## Be3CdTe4 (space group No. 160)
ML-DFT (r2SCAN) results
ΔEf: -0.44 eV/atom

## GaCdLa3 (space group No. 63)
ML-r2SCAN+rVV10 results
ΔEf: -0.39 eV/atom